## RbGaCr2O8 in #12, Ba incorporated on the Rb sublattice
ML-DFT-HSE06 results
remark: further charges may be stable
ε(0/1+) − Ev: 2.6 eV

## Ca4Al2Si2O11 in #5, Co incorporated on the Al sublattice
ML-DFT-HSE06 results
remark: further charges may be stable
ε(0/1+) − Ev: 0.6 eV

## BiI3 in #148, Te incorporated on the Bi sublattice
ML-DFT-HSE06 results
remark: further charges may be stable
ε(0/1+) − Ev: 1.5 eV

## ZrSiO4 in #141, F incorporated on the O sublattice
ML-DFT-HSE06 results
remark: further charges may be stable
ε(0/1+) − Ev: 5.4 eV

## Ca9MgAl6O19 in #156, native Mg interstitial
ML-DFT-HSE06 results
remark: further charges may be stable
ε(0/1+) − Ev: 4.9 eV

## NaPO3 in P-1, interstitial O
ML-r²SCAN with HSE06 band edges results
remark: further charges may be stable
ε(0/1+) − Ev: 1.4 eV

## Sb2OS2 in #2, Cl incorporated on the O sublattice
ML-DD-RSH-CAM results
remark: further charges may be stable
ε(0/1+) − Ev: 2.1 eV

## K2CdO2 in #14, Cl incorporated on the O sublattice
ML-DFT-HSE06 results
remark: further charges may be stable
ε(0/1+) − Ev: 2.5 eV

## Bi2Te2Se in #166, H in an interstitial position
ML-r²SCAN+rVV10 with HSE06 band edges results
remark: further charges may be stable
ε(0/1+) − Ev: 0.7 eV

## Sc2O3 in #167, F incorporated on the O sublattice
ML-DFT-HSE06 results
remark: further charges may be stable
ε(0/1+) − Ev: 5.4 eV

## RhSnS in #14, H in an interstitial position
ML-DD-RSH-CAM results
remark: further charges may be stable
ε(0/1+) − Ev: 0.4 eV

## Mg3TeO6 in #148, C incorporated on the O sublattice
ML-DFT-HSE06 results
remark: further charges may be stable
ε(0/1+) − Ev: 3.5 eV